Li3(CrO3)(OH) in P21/m
functional: ML-r2SCAN+rVV10
elastic constant (C33): 112 GPa

LiTiO2F in Pnma
functional: ML-r2SCAN+rVV10
net magnetic moment: 0.00 μB per atom

In2Ti3Se6 in C2/m
functional: ML-r2SCAN+rVV10
states at the Fermi level: 0.40 per eV per atom

CrMn3Co4 in I4/mmm
functional: ML-r2SCAN
resistivity times mean free path: 19 ×10⁻¹⁶ Ω m²

InFeO3 in Pnma
functional: ML-r2SCAN+U shifted to the HSE06 gap
refractive index at long wavelengths: 2.2

Sc2NiSb3 in Pmm2
functional: ML-r2SCAN
reflectance (633 nm): 54 %

Sr6In3N2 in I4/mmm
functional: ML-r2SCAN
absorption of a small sphere in water (700 to 1350 nm): 6.0 μm²/μm³

BaHfSi2O7 in C2
functional: ML-r2SCAN shifted to the HSE06 gap
Abbe number: 59